# Properties predicted by machine learning for materials that may not exist (not first-principles results)

ML-DFT-HSE06 gives a substitutional Al impurity at the Zr site (Al_Zr) in K2O9Si3Zr (P63/m) (remark: further charges may be stable) a (+/0) CTL above the VBM of 0.63 eV. ML-DFT-r2SCAN gives GeMg2N4Ti (I-4) a hole effective mass mp* of 1.86 m_e. ML-DFT-r2SCAN gives ordered Ta0.5Nb0.5Ni7 (C2/m) an estimated E_gap of 0.00 eV. ML-r2SCAN+U gives Rb2Zn2FeF9 (P-1) a hole effective mass mp* of 6.3 m_e. ML-DFT-r2SCAN gives the (001) facet of O7Sn2Ti2 (Ima2) a specific surface energy of 0.65 J/m². ML-DFT-PBEsol predicts that the (10-10) surface of TaZr3N2 (P63/mmc) has a WF of 3.69 eV. ML-DFT-r2SCAN predicts that AlCa5Pd2 (I4/mcm) has a bare plasma frequency ωpl of 2.51 eV. ML-HSE06 with spin–orbit coupling gives the AlxGa1−xP (x = 0.75)/In0.125Al0.875As0.375P0.625 interface on Al0.8125Ga0.1875P(001) (remark: this method failed a lab check) a valence band discontinuity ΔEv (positive if higher in the first layer) of -0.31 eV. ML-r2SCAN+rVV10 gives cubic TiNiSn(110)/cubic BeS(110) (remark: this method failed a lab check) an interfacial work of separation of 1.08 J/m². ML-DFT-r2SCAN predicts that Ba3Cu2F40Li20Tl3 (P-1) has an estimated E_gap of 0.77 eV. ML-r2SCAN with HSE06 band edges gives a HfB2 contact on Si(110), with interfacial In (remark: this method failed a lab check) an n-SBH of 0.46 eV. ML-r2SCAN+rVV10 gives C18H11IN2O (P-1) an electron band mass of 6.0 m_e. ML-DFT-r2SCAN predicts that a-HfSiO4 with a largely disordered TiZr overlayer, with 4.5 interfacial O atoms per nm² (remark: a learned potential made the glass; this method failed a lab check) has an effective work function (EWF) of 3.90 eV. ML-DFT-r2SCAN predicts that TiSi (titanium monosilicide) (P213) has a resistivity ρ at 300 K of 32.6 uOhm cm. ML-r2SCAN+U predicts that Cd6F14FeO (C2/m) has an electron band mass of 11.1 m_e. ML-DFT-r2SCAN predicts that a pair of Al_Au and Au_Al antisite defects in Al2Au4Sr3 (C2/m) (charge: 0) has a formation energy of a close antisite pair of 0.47 eV. ML-DFT-r2SCAN gives Ni7Ti6Zn16 (Fm-3m) a resistivity ρ at 300 K of 85 uOhm cm. ML-HSE06 with spin–orbit coupling predicts that the ZnxCd1−xSe (x = 0.1875)/ZnxMg1−xS (x = 0.125) interface on InP(001) (remark: this method failed a lab check) has a valence band discontinuity ΔEv (positive if higher in the first layer) of 1.23 eV. ML-DFT-r2SCAN predicts that Gd2CeIrO6 (C2/m) (at 300 K) has a lattice contribution to thermal conductivity in the isotopically pure limit of 6.0 W m⁻¹ K⁻¹. ML-HSE06 with spin–orbit coupling predicts that InP/In0.375Ga0.625As0.8125Sb0.1875 on In0.82Al0.18As(001) (remark: this method failed a lab check) has a valence band discontinuity ΔEv (positive if higher in the first layer) of -0.58 eV. ML-DFT-r2SCAN gives Li3Nb3O12Te (P1) a direction-averaged coefficient of linear thermal expansion (CLTE) at 300 K of 10.5 ×10⁻⁶ K⁻¹. ML-r2SCAN+rVV10 gives monolayer MoSSe (S side down) on Ir(111) a work of separation without relaxation of 1.41 J/m². ML-DFT-r2SCAN predicts that a pair of Fe_Zr and Zr_Fe antisite defects in Fe9YZr2 (R-3m) (charge: 0) has a formation energy of a close antisite pair of 1.55 eV. ML-DFT-r2SCAN predicts that the (10-14) facet of In2SSc2 (R-3m) has a WF of 3.60 eV. ML-DFT-r2SCAN gives ZnCa3S4 (P63mc) a bulk modulus B0 of 56 GPa. ML-r2SCAN with HSE06 band edges gives GdB6 on Ge(001) (remark: this method failed a lab check; 4f levels left out) an n-SBH of 0.40 eV. ML-DFT-r2SCAN predicts that the (001) facet of Sc3V8W2 (P-1) has a WF of 3.23 eV. ML-r2SCAN+rVV10 predicts that a-Si0.57Al0.43O1.23N0.37 (remark: a learned potential made the glass) has a modulus of elasticity of 133 GPa. ML-DFT-r2SCAN gives a solid solution of lanthanum in titanium at a temperature of 750 K a Gibbs free energy of grain boundary segregation of -0.42 eV. ML-r2SCAN+rVV10 predicts that C4H8AuN3S (P21/m) has an estimated E_gap of 3.41 eV. ML-r2SCAN+rVV10 predicts that In2La12S3Te8 (P21) has an estimated E_gap of 0.00 eV. ML-DFT-r2SCAN predicts that the (107) facet of MgPt5Zn2 (I4/mmm) has a WF of 4.89 eV.